Output of a DFT surrogate

LaCuO2 (space group R-3m), (01-12) surface, from the bulk band edges; ML-HSE; ionisation energy 5.19 eV
(001)-oriented monoclinic Ag2Al2Se3Te surface (space group C2, monoclinic), from the bulk band edges; ML-r²SCAN; ionisation energy 5.78 eV
(112)-oriented orthorhombic tantalum niobium indium fluoride TaNb2In12F27 surface (space group Imm2, orthorhombic), from the bulk band edges; ML-HSE; ionisation energy 5.56 eV
(100)-oriented triclinic Fe5(TeO3)6Cl2 surface (space group P1, triclinic), from the bulk band edges; ML-r2SCAN+U; ionisation energy 6.31 eV
(110)-oriented orthorhombic lithium copper iodide Li2CuI3 surface (space group Cmc21, orthorhombic), from the bulk band edges; ML-r2SCAN+rVV10; ionisation energy 5.63 eV
CsPbIO6 (space group P6322), (11-20) surface, from the bulk band edges; ML-HSE; ionisation energy 8.40 eV
(01-12)-oriented rhombohedral magnesium lead oxide MgPbO3 surface (space group R-3, rhombohedral), from the bulk band edges; ML-r2SCAN+U; ionisation energy 6.76 eV
(0001)-oriented rhombohedral hafnium aluminum telluride HfAlTe3 surface (space group R-3, rhombohedral), from the bulk band edges; ML-HSE; ionisation energy 5.24 eV
(10-11)-oriented rhombohedral tristrontium aluminate surface (space group R-3m, rhombohedral), from the bulk band edges; ML-HSE; ionisation energy 5.04 eV
(001)-oriented triclinic Cu2CdGeSeS3 surface (space group P-1, triclinic), from the bulk band edges; ML-r²SCAN; ionisation energy 5.01 eV
orthorhombic Ca2BiO2(NbO4) (space group Cmc21, orthorhombic), (010)-oriented surface, from the bulk band edges; ML-r²SCAN; ionisation energy 6.89 eV
(201)-oriented tetragonal copper titanium fluoride Cu2TiF6 surface (space group P42/mnm, tetragonal), from the bulk band edges; ML-r²SCAN; ionisation energy 5.05 eV
(110)-oriented orthorhombic barium calcium sulfide Ba3CaS4 surface (space group Cmmm, orthorhombic), from the bulk band edges; ML-r2SCAN+rVV10; ionisation energy 4.24 eV
(11-1)-oriented β-zirconium(IV) molybdate surface, from the bulk band edges; ML-r²SCAN; ionisation energy 8.66 eV
(121)-oriented tetragonal barium gold oxide BaAu2O4 surface (space group I41/a, tetragonal), from the bulk band edges; ML-r²SCAN; ionisation energy 5.76 eV
(101)-oriented orthorhombic SbBiS3 surface (space group Pnma, orthorhombic), from the bulk band edges; ML-r2SCAN+rVV10; ionisation energy 5.95 eV